RhRbO2 in #166 / ML-r2SCAN meta-GGA / hole DOS effective mass 10.2 mₑ